Values estimated by a neural network for real and hypothetical materials (not first-principles results).

Compound & Space group & System & Functional & Remark & Result \\
\hline
Ga$_{0.25}$In$_{0.75}$P/In$_{0.1875}$Al$_{0.8125}$As$_{0.9375}$Sb$_{0.0625}$ heterojunction on a (001) In$_{0.6875}$Ga$_{0.3125}$As substrate & - & - & ML-HSE06 with spin–orbit coupling & this method failed a lab check & VBM of the first layer relative to the second layer -0.1 eV \\
melt-quenched amorphous SnO$_2$–WO$_3$–BaO (87 mol% SnO$_2$, 7 mol% WO$_3$, 6 mol% BaO) & - & - & ML-DFT-r2SCAN & a learned potential made the glass & ε(0) 15 \\
NdSb(100)/Pr(0001) & - & - & ML-r²SCAN+rVV10 & this method failed a lab check & work of separation W$_{sep}$ 1.6 J/m² \\
Na2PdO3 & P63/mcm & - & ML-DFT-r2SCAN & - & m$_h$* 4 m_0 \\
hexagonal Na$_2$O$_2$ (sodium peroxide) & P6$_3$/mmc & Na$_{i}$ diffusion, ion charge: 1, path: the easiest & ML-r²SCAN on a learned potential's paths & - & migration energy 0.2 eV \\
orthorhombic NdCrS$_3$ & Pnma & - & ML-r²SCAN, without spin-orbit coupling, averaged at 300 K, over all directions & - & ⟨m$_h$*⟩ 0.7 m_0 \\
Mg3(BO3)P & P63/mmc & - & ML-DFT-r2SCAN & - & ion-clamped dielectric constant 4.1 \\
rhombohedral Cu$_4$BiO$_2$ & R-3m & - & ML-DFT-r2SCAN & - & estimated band gap E$_g$ 0.0 eV \\
amorphous In57Se34Te9 & - & - & ML-r²SCAN+rVV10 & a learned potential made the glass & volumetric mass density 6.0 g cm⁻³ \\
tetragonal Cu$_2$CdHfS$_4$ & I-42m & neutral missing copper atom, Cu-rich growth conditions & ML-DFT-r2SCAN & - & E$_{form}$ 0.6 eV \\
cubic inverse perovskite Ca$_3$SiO(100) & - & - & ML-r²SCAN+rVV10 & - & surface energy 1.1 J/m² \\
crystalline W$_3$CaN$_4$/a-Al$_2$O$_3$ & - & - & ML-DFT-r2SCAN & a learned potential made the glass; this method failed a lab check & effective work function of the metal on the dielectric 4.0 eV \\
Li6Mg2SnSe6 & I4/mcm & - & ML-rev-vdW-DF2 & - & estimated band gap E$_g$ 1.3 eV \\
ZnO(0001)–NbSi$_2$ interface & - & - & ML-DFT-r2SCAN & - & interfacial energy γ -0.1 J/m² \\
rhombohedral KAcN$_2$H$_2$(01-12) & R-3m & - & ML-DFT-r2SCAN & - & IP 2.6 eV \\
triclinic SrGeO$_3$ (strontium germanate) & P-1 & bromine-on-oxygen substitution & ML-DFT-HSE06 & further charges may be stable & acceptor ionization energy (−1/0) 3.7 eV \\